These calculated values have been blurred a little, so none is exact

Q: What does approximate HSE06 give for Zr occupying one Hf site immediately neighbouring the W_Hf substitutional defect in monoclinic HfO2 (remark: some electrons of W_Hf–Zr_Hf(-3) may be the host's own; some electrons of W_Hf(-3) may be the host's own)?
A: The complex binding energy, W_Hf(-3) + Zr_Hf(0) → W_Hf–Zr_Hf(-3) is 0.35 eV.

Q: What does approximate HSE06 give for N substituting for O and the O monovacancy side by side in beta-Ga2O3 [C2/m]?
A: The binding energy evaluated at mid-gap is 0.96 eV.

Task: estimate the approximate HSE06 result for B on C's site next to Sc on Si's site in 4H-SiC (remark: B_C–Sc_Si can rearrange into a lower defect).
Answer: equilibrium binding energy at the conduction band's bottom -1.39 eV

Q: What does approximate HSE06 give for substitutional Nb on the Sn sublattice beside substitutional N on the O sublattice in rutile SnO2 (remark: N_O–Nb_Sn(+6) may not be converged; the host may rearrange around N_O–Nb_Sn(+6); N_O(+5) can rearrange into a lower defect; N_O(+5) may not be converged; the host may rearrange around N_O(+5))?
A: The stabilization energy of the pair in N_O(+5) + Nb_Sn(+1) → N_O–Nb_Sn(+6) is -0.49 eV.

Task: estimate the approximate HSE06 result for substitutional Si on the Al site with S on the N sublattice as its nearest neighbour in wurtzite AlN.
Answer: binding energy (positive if they attract) (S_N(0) + Si_Al(+1) + e⁻ → S_N–Si_Al(0)) 1.77 eV

Q: What does approximate HSE06 give for the C_O-Zn_Al complex in α-Al2O3?
A: The binding energy of the +2 complex is 2.23 eV.

Task: estimate the approximate HSE06 result for one Ga atom in an interstitial position and a single B atom replacing Ga on neighbouring sites in wurtzite GaN [P63mc] (remark: B_Ga–Ga_i(+3) has rearranged away from the named sites).
Answer: equilibrium binding energy at mid-gap 3.34 eV

Q: What does approximate HSE06 give for substitutional F on the O site immediately neighbouring the Ge_La substitutional defect in hexagonal La2O3?
A: The complex binding energy with E_F at mid-gap is -0.31 eV.

Q: What does approximate HSE06 give for a complex of a C_N substitution and a H_i interstitial in Si2N2O [Cmc21] (remark: C_N–H_i(-2) is lower with its parts further apart)?
A: The binding energy at E_F = the conduction band's bottom is -0.51 eV.

Q: What does approximate HSE06 give for a nearest-neighbor pair of S replacing an O atom and a Ge_Si substitution in α-quartz SiO2 (remark: the host may rearrange around Ge_Si–S_O(-2))?
A: The binding energy (positive if they attract) (Ge_Si(-1) + S_O(0) + e⁻ → Ge_Si–S_O(-2)) is 2.07 eV.

Q: What does approximate HSE06 give for Mo on In's site next to Zr on In's site in bixbyite In2O3 [Ia-3]?
A: The binding energy (positive if they attract) (between neutral defects) is -0.22 eV.

Task: estimate the approximate HSE06 result for tin replacing a carbon atom next to the carbon vacancy in cubic diamond (C).
Answer: binding energy when E_F lies at mid-gap 9.64 eV

Q: What does approximate HSE06 give for a silicon atom occupying a gallium site paired with a silicon atom occupying an indium site in CuAu-I ordered InGaAs2 (an ordered alloy) (remark: Si_Ga–Si_In(+2) can rearrange into a lower defect)?
A: The binding energy (positive if they attract) (Fermi level at mid-gap) is -0.94 eV.

Q: What does approximate HSE06 give for O replacing a Se atom paired with a Ta_W substitution in 2H-WSe2 [P63/mmc]?
A: The Fermi-level-dependent binding energy at the conduction band's bottom is 0.45 eV.

Q: What does approximate HSE06 give for Ga on the Zr site paired with a Hf atom occupying a Zr site in monoclinic ZrO2 (remark: the host may rearrange around Ga_Zr–Hf_Zr(+2); the host may rearrange around Ga_Zr(+2))?
A: The binding energy evaluated at the host's own trapped hole's level is -0.21 eV.

Task: estimate the approximate HSE06 result for Si substituting for Zn in the first coordination shell of a single Zn vacancy in wurtzite ZnO.
Answer: binding energy (positive if they attract) (Fermi level at the valence band's top) 0.92 eV

Q: What does approximate HSE06 give for the first-neighbour pair formed by the Sn-on-Ge substitution and the P-on-Ge substitution in α-Ge?
A: The binding energy of the neutral pair is 0 eV.

Task: estimate the approximate HSE06 result for a nearest-neighbor pair of interstitial hydrogen and a Sn_Si substitution in silicon.
Answer: Fermi-level-dependent binding energy at mid-gap 0.27 eV

Task: estimate the approximate HSE06 result for a complex of an empty O lattice site and a vacancy on the La sublattice at nearest-neighbour separation in rhombohedral LaAlO3.
Answer: binding energy of the complex formed via v_La(-1) + v_O(+2) → v_La–v_O(+1) 1.01 eV

Task: estimate the approximate HSE06 result for the Al-on-Zr substitution paired with a single C atom replacing O at nearest-neighbour distance in HfZrO4 [Pc] (an ordered alloy) (remark: the host may rearrange around C_O(+4)).
Answer: binding energy of the +3 complex 2.34 eV

Q: What does approximate HSE06 give for a vacancy left by a missing B atom with a single Be atom replacing B as its nearest neighbour in bulk hexagonal BN (remark: Be_B–v_B can rearrange into a lower defect; v_B can rearrange into a lower defect)?
A: The binding energy of the complex formed via Be_B(-1) + v_B(0) → Be_B–v_B(-1) is 1.19 eV.

Task: estimate the approximate HSE06 result for Cl on the S sublattice and F occupying one S site on neighbouring sites in molybdenite (MoS2) [P63/mmc].
Answer: binding energy (positive if they attract) (between neutral defects) 0.76 eV